A fitted model's guesses for possibly hypothetical materials.

| Crystal | Space group | Method | Estimated onset above band gap [eV] |
|---|---|---|---|
| triclinic BiV4Sr8Sb3O24 | P-1 | ML-r2SCAN+U shifted to the HSE06 gap | 0.132 |